ML estimates for known or invented materials (not calculations).

Q: What does ML-DD-RSH-CAM give for H in an interstitial position (Hᵢ) in Mo₃Bi₁₀O₂₄ (C2, No. 5) (remark: further charges may be stable)?
A: The acceptor level (0/1-) above Ev is 3.9 eV.

Q: What does ML-r2SCAN+rVV10 give for monolayer α-In2Se3 (tetrahedral In down) on PdTe2?
A: The unrelaxed W_sep is 0.3 J/m².

Q: What does ML-r2SCAN meta-GGA give for In₂Pd₈Sc (C2/m, No. 12)?
A: The predicted band gap is 0.0 eV.

Task: estimate the ML-r2SCAN meta-GGA result for Ni₃CrLaGe₅ (I4/mmm, No. 139).
Answer: formation energy from the elements -0.4 eV per atom

Q: What does ML-r2SCAN+U give for CsCuSnF5 (Imma)?
A: The predicted band gap is 1.3 eV.

Q: What does ML-r2SCAN meta-GGA give for amorphous Si87Ti13 oxide (remark: a learned potential made the glass)?
A: The formation energy per atom is -2.9 eV per atom.

Q: What does ML-r2SCAN+rVV10 give for Pa₂MgCs₂S₇ (I4/mmm, No. 139)?
A: The effective mass of electrons is 9 m₀.

Task: estimate the ML-r2SCAN+rVV10 with HSE06 band edges result for the Au(111)/Mg₃NF₃(100) interface (remark: this method failed a lab check).
Answer: electron barrier height 3.1 eV